Surrogate-model predictions for real and hypothetical materials.

ML-DFT (r2SCAN) run on crystalline HfMg on amorphous ZrO2 (remark: a learned potential made the glass; this method failed a lab check) finished: gate electrode EWF = 3.54 eV